Surrogate-model predictions

| Compound | Functional | Remark | Work of separation [J/m²] |
|---|---|---|---|
| film of cubic Ag(111) on hexagonal BaAgSb(0001) | surrogate r2SCAN+rVV10 | this method failed a lab check: work of separation | 0.68 |
| P63/mmc PtSb(10-10) on P63/mmc Sr(10-11) | surrogate r2SCAN+rVV10 | - | 1.94 |